Learned estimates of DFT results:

At the ML-DFT (r2SCAN) level, monoclinic CrMg2Te3 (space group C2/m) shows a predicted bandgap of 0.00 eV. At the ML-r2SCAN+rVV10 level, monoclinic NiY2F8 (space group C2/m) shows a predicted bandgap of 3.42 eV. At the ML-r2SCAN+U level, cubic InAl2F6 (space group Pa-3) shows a predicted bandgap of 1.65 eV. At the ML-DFT (r2SCAN) level, tetragonal BiThAu4Sb2 (space group I4/mmm) shows a predicted bandgap of 0.00 eV. At the ML-DFT (r2SCAN) level, monoclinic Bi6Hg2Mg4La3 (space group C2/m) shows a predicted bandgap of 0.00 eV. At the ML-DFT (r2SCAN) level, Pd4AsSe3 (space group Cmmm) shows a predicted bandgap of 0.00 eV. According to ML-DFT (r2SCAN), orthorhombic Rh8Ca3B6 (space group Fmmm) has a predicted bandgap of 0.00 eV. According to ML-DFT (r2SCAN), triclinic Zn7Ag2Y3 (space group P1) has a predicted bandgap of 0.00 eV. At the ML-r2SCAN+rVV10 level, rhombohedral In31EuAs31O (space group R3m) shows a predicted bandgap of 0.00 eV. According to ML-DFT (r2SCAN), Ga4Cu2Ni6Sn (space group P4/mmm) has a predicted bandgap of 0.00 eV. At the ML-DFT (r2SCAN) level, cubic InRuCoTa (space group F-43m) shows a predicted bandgap of 0.00 eV. At the ML-DFT (r2SCAN) level, Sb3Sc (space group Pm-3m) shows a predicted bandgap of 0.00 eV.